# Output of a DFT surrogate for known or invented materials

[ML-r²SCAN] SrTi2Si3Sn2O15 [P-6c2]: polaronic binding energy of a conduction electron = 390 meV
[ML-r²SCAN] KBO2 [R-3c]: polaronic binding energy of a conduction electron = 173 meV
[ML-r²SCAN] Mg5Ca2Si8O22Br2 [C2/m]: polaronic binding energy of a conduction electron = 154 meV
[ML-r2SCAN+rVV10 and r2SCAN] K3MgBe2Sb3 [P-3m1]: polaronic binding energy of a conduction electron = 21 meV
[ML-r²SCAN] Au3LaO6 [C2/m]: polaronic binding energy of a conduction electron = 112 meV
[ML-r2SCAN+rVV10 and r2SCAN] PdOSe [P2_1/c]: polaronic binding energy of a conduction electron = 10 meV
[ML-r²SCAN] TiInCuSe4 [I-4]: polaronic binding energy of a conduction electron = 21 meV
[ML-r2SCAN+rVV10 and r2SCAN] Ba2N7Cl [P2_1/m]: polaronic binding energy of a conduction electron = 163 meV
[ML-r2SCAN+rVV10 and r2SCAN] SbN2H6Cl [C2/c]: polaronic binding energy of a conduction electron = 121 meV
[ML-r2SCAN+rVV10 and r2SCAN] BAlTe3 [Cc]: polaronic binding energy of a conduction electron = 6 meV
[ML-r²SCAN] SrS2C2 [I4/mcm]: polaronic binding energy of a conduction electron = 74 meV
[ML-r2SCAN+rVV10 and r2SCAN] Ag4Ga4Al2Te8Se5 [C2]: polaronic binding energy of a conduction electron = 11 meV
[ML-r²SCAN] Lu2TiO5 [C2/c]: polaronic binding energy of a conduction electron = 353 meV
[ML-r²SCAN] Mg4Si6N12Sn [I-43m]: polaronic binding energy of a conduction electron = 91 meV
[ML-r²SCAN] Dy24Mo3WO48 [P42/mnm]: polaronic binding energy of a conduction electron = 332 meV
[ML-r2SCAN+rVV10 and r2SCAN] BaCaAuBi [F-43m]: polaronic binding energy of a conduction electron = 2 meV
[ML-r²SCAN] K2UAs2O9 [Pmmn]: polaronic binding energy of a conduction electron = 342 meV
[ML-r²SCAN] Ca3SeO6 [R-3]: polaronic binding energy of a conduction electron = 172 meV
[ML-r2SCAN+rVV10 and r2SCAN] HfTe2O8 [Pm]: polaronic binding energy of a conduction electron = 128 meV
[ML-r²SCAN] MgSiAsP [I2_12_12_1]: polaronic binding energy of a conduction electron = 15 meV
[ML-r²SCAN] Sb2O5 [Pnma]: polaronic binding energy of a conduction electron = 78 meV
[ML-r2SCAN+rVV10 and r2SCAN] HgCdHo3Rb3S8 [P31c]: polaronic binding energy of a conduction electron = 52 meV
[ML-r²SCAN] Cd3ThLi5As5 [F-43m]: polaronic binding energy of a conduction electron = 12 meV
[ML-r²SCAN] Ca2SrBa3Si3 [R32]: polaronic binding energy of a conduction electron = 12 meV
[ML-r²SCAN] Ti2PtO6 [Cm]: polaronic binding energy of a conduction electron = 127 meV
[ML-r²SCAN] CdSrC2O6 [P321]: polaronic binding energy of a conduction electron = 185 meV
[ML-r2SCAN+rVV10 and r2SCAN] NaLaS2 [P-4]: polaronic binding energy of a conduction electron = 82 meV
[ML-r²SCAN] Zn2PbF6 [P-31m]: polaronic binding energy of a conduction electron = 182 meV
[ML-r2SCAN+rVV10 and r2SCAN] SiOSe [P2_1/c]: polaronic binding energy of a conduction electron = 69 meV
[ML-r2SCAN+rVV10 and r2SCAN] HoLiS2 [R-3m]: polaronic binding energy of a conduction electron = 75 meV
[ML-r²SCAN] Ca2TeS2 [Immm]: polaronic binding energy of a conduction electron = 46 meV
[ML-r²SCAN] Ag2ZnGeSe2S2 [Fmm2]: polaronic binding energy of a conduction electron = 7 meV